A fitted model's guesses (not first-principles results).

Q: What does ML-r²SCAN+rVV10 give for melt-quenched amorphous Te0.5B0.5O1.75 (remark: a learned potential made the glass)?
A: The density ρ is 4.3 g cm⁻³.

Task: estimate the ML-r²SCAN+rVV10 result for melt-quenched amorphous Zr0.52Nb0.35Bi0.13O2.11 (remark: a learned potential made the glass).
Answer: density ρ 5.6 g cm⁻³

Q: What does ML-r2SCAN give for a-Ni0.57Nb0.12Si0.11B0.2 (remark: a learned potential made the glass)?
A: The density ρ is 7.8 g cm⁻³.

Task: estimate the ML-r²SCAN+rVV10 result for melt-quenched amorphous In0.57Ga0.43Ox (remark: a learned potential made the glass).
Answer: density ρ 6.3 g cm⁻³

Task: estimate the ML-r2SCAN result for a-Fe0.67Co0.14Ga0.1P0.09 (remark: a learned potential made the glass).
Answer: density ρ 7.6 g cm⁻³

Q: What does ML-r²SCAN+rVV10 give for amorphous Nb61Al27La10Ta2 oxide (remark: a learned potential made the glass)?
A: The density ρ is 4.5 g cm⁻³.

Q: What does ML-r²SCAN+rVV10 give for amorphous Ta63Li29Mg8 oxide (remark: a learned potential made the glass)?
A: The density ρ is 6.8 g cm⁻³.

Q: What does ML-r²SCAN+rVV10 give for amorphous Co55Ba45 oxynitride with 21% N (remark: a learned potential made the glass)?
A: The density ρ is 5.5 g cm⁻³.